# Surrogate-model predictions

formula & symmetry & functional & result \\
\hline
GaIn$_{5}$S$_{6}$ & No. 11 & ML-hybrid DFT (HSE06) & electronic part of the relative permittivity (ε$_{el}$) 7.71 \\
PuF & No. 63 & ML-DFT (r2SCAN) & predicted band gap 0.00 eV \\